Surrogate-model predictions

With ML-estimated r2SCAN+rVV10, we obtain for fcc Al(100) on top of CsCl-type PrHg(111) a work of separation of 1.9 J/m². Calculations on hexagonal Ta₂AlC(0001) on top of orthorhombic Pd₇Se₄(110) with ML-estimated r2SCAN+rVV10 yield a work of separation of 4.2 J/m². With ML-estimated r2SCAN+rVV10, we obtain for fcc Al(111) on top of monoclinic Co₂Al₉(011) a work of separation of 2.2 J/m². With ML-estimated r2SCAN+rVV10, we obtain for cubic ZrMo₂(110) on top of CsCl-type TmTl(110) a work of separation of 3.2 J/m². Calculations on orthorhombic AuSn₄(010) on top of tetragonal PaAs₂(001) with ML-estimated r2SCAN+rVV10 yield a work of separation of 1 J/m². Calculations on Cmcm Hf3AlN(010) on Fm-3m YH2(111) with ML-estimated r2SCAN+rVV10 yield a work of separation of 2.3 J/m². Calculations on R-3m Y2C(10-14) on P42/mnm SnO2(110) with ML-estimated r2SCAN+rVV10 (remark: this method failed a lab check: work of separation) yield a work of separation of 3 J/m². With ML-estimated r2SCAN+rVV10, we obtain for orthorhombic TiGe₂(111) on top of fcc Co(110) a work of separation of 3.6 J/m². With ML-estimated r2SCAN+rVV10, we obtain for cubic MgAu(100) on top of cubic LaTe(100) a work of separation of 1.6 J/m². Calculations on cubic V₃Sb(110) on top of hexagonal Ti(101̄0) with ML-estimated r2SCAN+rVV10 yield a work of separation of 5.1 J/m². With ML-estimated r2SCAN+rVV10, we obtain for Pm-3m SrHg(110) on Pnma Ir3Si4(100) a work of separation of 2 J/m². With ML-estimated r2SCAN+rVV10, we obtain for R-3m Bi3Se4(0001) on P21/c Ag2SiS3(10-1) (remark: this method failed a lab check: work of separation) a work of separation of 0.2 J/m². With ML-estimated r2SCAN+rVV10, we obtain for tetragonal W₂B(101) on top of orthorhombic PtSi(101) a work of separation of 3.9 J/m². Calculations on cubic ZnS(100) on top of orthorhombic LaGaO₃(001) with ML-estimated r2SCAN+rVV10 yield a work of separation of 0.9 J/m². Calculations on orthorhombic PdSi(011) on top of antifluorite Mg₂Si(111) with ML-estimated r2SCAN+rVV10 (remark: this method failed a lab check: work of separation) yield a work of separation of 1.5 J/m². Calculations on the VSi₂(0001) (C40 type)/CuPd(110) interface with ML-estimated r2SCAN+rVV10 (remark: this method has passed no lab check, and failed one on pairs that react) yield a work of separation of 3.9 J/m². Calculations on rutile RuO₂(101) on top of rhombohedral KDyS₂(0001) with ML-estimated r2SCAN+rVV10 (remark: this method failed a lab check: work of separation) yield a work of separation of 0.4 J/m². Calculations on trigonal Sb₂Te(0001) on top of 413 MAX phase AlTi₄N₃(0001) with ML-estimated r2SCAN+rVV10 yield a work of separation of 2.6 J/m². With ML-estimated r2SCAN+rVV10, we obtain for tetragonal NbTe₄(100) on top of trigonal BaMg₂Sb₂(101̄1) (remark: this method failed a lab check: work of separation) a work of separation of 0.5 J/m². Calculations on rock-salt TbAs(100) on top of cubic Si(100) with ML-estimated r2SCAN+rVV10 (remark: this method failed a lab check: work of separation) yield a work of separation of 1.4 J/m². With ML-estimated r2SCAN+rVV10, we obtain for C15 NdMg₂(100) on top of cubic InP(100) (remark: this method failed a lab check: work of separation) a work of separation of 2.8 J/m². With ML-estimated r2SCAN+rVV10, we obtain for cubic K₂SnCl₆(111) on top of tetragonal BaSe₃(100) a work of separation of 0.2 J/m². Calculations on AlB2-type YSi₂(112̄0) on top of cubic ZrRh₃(110) with ML-estimated r2SCAN+rVV10 yield a work of separation of 4.2 J/m². With ML-estimated r2SCAN+rVV10, we obtain for δ-NbN(100) on top of trigonal SrMg₂As₂(0001) (remark: this method failed a lab check: work of separation) a work of separation of 1.1 J/m². With ML-estimated r2SCAN+rVV10, we obtain for cubic ScAl₃(110) on top of rhombohedral NiS(022̄1) a work of separation of 2.7 J/m². With ML-estimated r2SCAN+rVV10, we obtain for the La₂O₃(0001) (A-type sesquioxide type)/CoAl(110) interface (remark: this method failed a lab check: a work of adhesion's change between two substrates) a work of separation of 1.1 J/m². Calculations on α-V₂C(010) on top of orthorhombic Mo₂C(010) with ML-estimated r2SCAN+rVV10 yield a work of separation of 7.4 J/m². With ML-estimated r2SCAN+rVV10, we obtain for MAX-phase Ti₂GaN(0001) on top of trigonal ZrS₂(0001) (remark: this method failed a lab check: work of separation) a work of separation of 2.7 J/m². With ML-estimated r2SCAN+rVV10, we obtain for β-Mo₂N(100) on top of orthorhombic VB(010) a work of separation of 4.8 J/m². Calculations on P-3m1 HfTe2(0001) on Fm-3m Rb2PtCl6(111) with ML-estimated r2SCAN+rVV10 (remark: this method failed a lab check: work of separation) yield a work of separation of 0.2 J/m². With ML-estimated r2SCAN+rVV10, we obtain for L12 VRh₃(100) on top of fcc Ag(100) a work of separation of 3.2 J/m². With ML-estimated r2SCAN+rVV10, we obtain for Fm-3m Pt(110) on Fm-3m Ag(110) a work of separation of 3.8 J/m².